Note: every value here is a machine-learned estimate of the named method's result; none was calculated or measured. Some random noise has been added.

This section concerns CuAu(101) on Ru-terminated ruthenium monosilicide (111) with 8.8e14 atoms/cm² of S between them (remark: not checked against measurements), whose relaxed adhesion energy (work per area to split the interface, minimized over which surface keeps the impurity) in ML-estimated r²SCAN is 0.69 J/m².
Density functional theory with ML-estimated HSE puts the trapping energy (energy released when the neutral cluster binds one more neutral interstitial) for O at an interstitial site added to a monovacancy with two N substituted in its first shell in diamond cubic Si (Fd-3m) at about 2.77 eV.
Modelling palladium(111) in contact with ruthenium dioxide (110) across an interface containing 8.9e14 Cl atoms per square centimetre (remark: this method has passed no lab check, and failed one on pairs that react) with ML-estimated r2SCAN+rVV10, one finds that the work of adhesion (energy per area to part the interface into relaxed surfaces, leaving the impurity where the energy is lower) is 0.82 J/m².
Estimated segregation energy for an interface between nickel (fcc) and silicon(100) containing Be on the Si sublattice (remark: an idealized interface) (ML-estimated r²SCAN): -2.25 eV.
For the interface between cobalt(0001) and lithium fluoride (001) containing Cr at a coverage of 0.42 ML (remark: this method failed a lab check: a work of adhesion's change between two substrates), the work of separation (relaxed, with the impurity staying on whichever surface gives the lower energy) expected from ML-estimated r2SCAN+rVV10 is about 0.8 J/m².
The ML-estimated HSE result for the pairing energy (neutral pair from neutral constituents, positive if bound) of a vacancy of Ge next to Al on Si's site in zinc-blende SiGe (F-43m, an ordered alloy) is 1.0 eV.
The entry for the oxygen–zinc complex (O(Si)–Zn(i)) in Si-I records the ML-estimated HSE complex binding energy (> 0 is attractive) for neutral defects as 2.9 eV.
In the case of the Ru interstitial at the interface of nickel germanide on silicon(100) (remark: an idealized interface), the interfacial segregation energy (energy at the preferred interface site, taking the semiconductor interior as zero) from ML-estimated r²SCAN is -2.0 eV.
Turning to interstitial Li at the interface of silicon(110) with an overlayer of magnesium (hcp) (remark: an idealized interface), the ML-estimated r²SCAN minimum segregation energy (interface minus semiconductor interior, at the most favourable site) amounts to about -0.3 eV.
At the ML-estimated r2SCAN+rVV10 level, the impurity-modified work of separation for an overlayer of AgMg(110) on lanthanum scandate (100) with a sheet density of 8.7e14 F atoms per cm² at the buried interface (remark: this method failed a lab check: a work of adhesion's change between two substrates) is 1.1 J/m².
ML-estimated r2SCAN+rVV10 relaxed film-substrate work of separation for the scandium(0001)/disilicon dinitride oxide (110) interface after the addition of 1.3e15 N atoms per square centimetre (remark: this method failed its lab check): 2.2 J/m².
Method: ML-estimated HSE; property: attachment energy (one extra neutral interstitial joining a neutral cluster, positive if bound); structure: one C atom in an interstitial position bound to a vacant site bordered by two Be in substitutional positions in diamond-cubic germanium; value: 4.6 eV.
With ML-estimated HSE, the complex binding energy (positive if bound) for neutral pair from neutral constituents for a missing strontium atom adjacent to silver incorporated on the strontium sublattice in tetragonal SrTiO₃ (I4/mcm, #140) is -0.61 eV.
